Machine-learning estimates

CuNiPd$_4$ (F-43m, No. 216)
functional: ML-DFT-r2SCAN
plasma frequency: 5.10 eV

amorphous gallium tantalum oxynitride (Ga$_{0.76}$Ta$_{0.24}$O$_{1.202}$N$_{0.359}$)
functional: ML-DFT-r2SCAN
remark: a learned potential made the glass
formation energy: -2.04 eV/atom

amorphous Zr$_{0.57}$Sr$_{0.43}$O$_x$
functional: ML-DFT-r2SCAN
remark: a learned potential made the glass
static dielectric constant: 17.6

CdIn2GeAs4 (I-42m), Li on Cd's site
functional: ML-DD-RSH-CAM
remark: further charges may be stable
transition level above valence band (0/-1): 0.00 eV

cubic Rb$_2$SnCl$_6$ (100)/cubic Rb$_2$TeCl$_6$ (100) interface, coincidence cell 3
functional: ML-r2SCAN+rVV10 with HSE06 band edges
valence offset (film less substrate): -1.20 eV

AsN (arsenic nitride) (P-62m, No. 189)
functional: ML-DFT-HSE06
predicted band gap: 1.33 eV

amorphous Ge–Si–Te–Se (11 at.% Ge, 28 at.% Si, 53 at.% Te and 8 at.% Se)
functional: an ML model of a learned potential
density: 4.26 g/cm³

Na$_2$Y(CO$_3$)$_2$(OH) (C2/c, No. 15), (001)-oriented surface
functional: ML-DFT-r2SCAN
ionization energy: 6.32 eV

Au$_2$CdSe$_4$Si (I-4, No. 82), Au vacancy (V$_{\mathrm{Au}}$), in the growth that favours it most
functional: ML-r2SCAN with HSE06 band edges
remark: further charges may be stable
formation energy with Fermi level in mid gap: 0.08 eV

amorphous Ni–Ta–Nb (80 at.% Ni, 13 at.% Ta and 7 at.% Nb)
functional: ML-DFT-r2SCAN
remark: a learned potential made the glass
formation energy: -0.09 eV/atom

(30-31) BMoTi surface (P-62m, No. 189)
functional: ML-DFT-r2SCAN
surface energy: 3.13 J/m²

diamond (100)–Hf$_4$CuSi$_4$ interface
functional: ML-r2SCAN with HSE06 band edges
remark: this method failed a lab check
electron barrier: 3.92 eV

amorphous Ti$_{0.73}$Y$_{0.27}$O$_x$
functional: ML-r2SCAN+rVV10
remark: a learned potential made the glass
formation energy: -3.50 eV/atom

(211) Al$_4$Cs$_2$HfO$_9$ surface (P2$_1$, No. 4)
functional: ML-DFT-r2SCAN
ionization energy: 4.87 eV

ordered B$_2$Te$_{0.5}$S$_{0.5}$C (I-42d, No. 122), at 300 K
functional: ML-DFT-r2SCAN
isotopically pure lattice thermal conductivity: 96 W/(m K)

amorphous Ga–Te–Se (12 at.% Ga, 38 at.% Te and 50 at.% Se)
functional: ML-r2SCAN+rVV10
remark: a learned potential made the glass
Young's modulus: 19.9 GPa